Crystal & Space group & System & Functional & Remark & Result \\
\hline
Al6ZnGa7Au2 & P4/mmm & - & ML-r²SCAN & - & compression modulus 82 GPa \\
P63/mcm Mn5Ge3(0001) on R-3m KNdS2(0001) & - & - & ML-r2SCAN+rVV10 with HSE06 band edges & this method failed a lab check; 4f levels left out & electron injection barrier 0.9 eV \\
Bi2I4O13 & P212121 & - & ML-r2SCAN+rVV10 & - & electron effective mass m* 1.8 m_0 \\
Sr$_3$B$_2$S$_6$ & C2/m, monoclinic & missing S atom, at the chemical potential limit most favorable to the defect & ML-r2SCAN+rVV10 with HSE06 band edges & further charges may be stable & defect formation enthalpy with the Fermi energy at midgap 3.0 eV \\
Li$_3$NdB$_2$HF$_{13}$ & Pnma, orthorhombic & - & ML-r²SCAN & - & electron effective mass m* 6 m_0 \\
K2Na4Sn3Hg3Te12 & I-42m & - & ML-r2SCAN+rVV10 & - & compression modulus 21 GPa \\
tetragonal dysprosium pyrogermanate & - & missing O atom, at the chemical potential limit most favorable to the defect & ML-r2SCAN with HSE06 band edges & further charges may be stable & defect formation enthalpy with the Fermi energy at midgap 0.7 eV \\
ordered ZnSe$_{0.5}$S$_{0.5}$(112) surface & P$\bar{4}$m2, tetragonal & - & ML-r²SCAN & - & E$_{ads}$(H) from r2SCAN 1.7 eV \\
Mo$_8$P$_5$ contact to O-terminated diamond(111) & - & - & ML-r²SCAN & - & areal energy density of the interface -3.2 J m⁻² \\
Li(110) on Ti-ended TiB2(0001) (aluminium diboride structure) & - & - & ML-r2SCAN+rVV10 & this method failed a lab check & reversible work per unit area to separate the interface into two free surfaces 2.2 J m⁻² \\
La7Rh16 & I-42m & - & ML-r²SCAN & - & room-temperature resistivity 140 μΩ-cm \\
C$_{32}$H$_{28}$Cu$_2$N$_4$O$_{12}$ & P$\bar{1}$, triclinic & - & ML-r2SCAN+rVV10 & - & hole mass 18 m_0 \\
interface of β-Ga$_2$O$_3$ with β-Al$_{0.5}$In$_{0.5}$GaO$_3$ (substrate: β-Al$_{0.5}$Ga$_{1.5}$O$_3$(010)) & - & - & an ML model of a dielectric-dependent hybrid with spin–orbit coupling & this method failed a lab check & conduction band offset of β-Al$_{0.5}$In$_{0.5}$GaO$_3$ with respect to β-Ga$_2$O$_3$ -0.2 eV \\
melt-quenched amorphous Si$_{0.59}$Al$_{0.32}$Sr$_{0.09}$O$_{1.75}$ & - & - & ML-r2SCAN+rVV10 & a learned potential made the glass & mass density 2.6 g/cm3 \\
Ca3Pd4 & R-3 & (11-26) surface & ML-r2SCAN+rVV10 & - & surface energy per unit area 1.1 J m⁻² \\
melt-quenched amorphous Si$_{0.05}$As$_{0.5}$Se$_{0.45}$ & - & - & ML-r2SCAN+D3 & a learned potential made the glass & estimated electronic band gap ignoring tail states 1.6 eV \\